Estimates, from a fitted model

For each compound: ML-estimated band gap [eV]; ML-estimated atomic volume [Å³/atom]; ML-estimated high-frequency dielectric constant
Al5 Cl9: 4.7 27.6 3.1
Ga2 Pb3 S6: 2.0 24.7 7.5
Br1 N1 O7 Pb6: 2.7 19.77 4.9
PrSc3S1.8Se4.2: 1.4 23.2 8
Al1 Ge2 Li1 S6: 3.4 21.7 4.9
Cu1 Mn1 S3 Sm1: 1.9 19.70 7.6
Cs4Sn3PbBr12: 1.8 39.3 5.2
Y2MoWS8: 1.4 21.4 8.0